Machine-learning estimates, not calculations

CuCrO2(01-12) grown on ZnSnAs2(110) was studied in surrogate r²SCAN+rVV10, where its work of separation equals 0.68 J/m². Immm LiC(101) on Fm-3m CaF2(111) was studied in surrogate r²SCAN+rVV10, where its work of separation equals 0.42 J/m². Within surrogate r²SCAN+rVV10, Nb5Si3(110) grown on TaN(11-20) (P-6m2) is found to have a work of separation of 3.69 J/m². Within surrogate r²SCAN+rVV10, Fe2B(001) grown on Sr3P4(110) (remark: this method failed a lab check: work of separation) is found to have a work of separation of 1.43 J/m². Within surrogate r²SCAN+rVV10, C2/m Sr2Ru3O10(10-1) on P4/nmm SmSF(001) (remark: this method failed a lab check: work of separation) is found to have a work of separation of 1.08 J/m². MgAg(111) grown on Y2C(0001) was studied in surrogate r²SCAN+rVV10, where its work of separation equals 2.05 J/m². Pnnm Ti2Se(010) on I4/mmm In(110) was studied in surrogate r²SCAN+rVV10, where its work of separation equals 2.06 J/m². Within surrogate r²SCAN+rVV10, I4/mmm TiAl3(001) on P63/mmc Cd(0001) is found to have a work of separation of 2.06 J/m².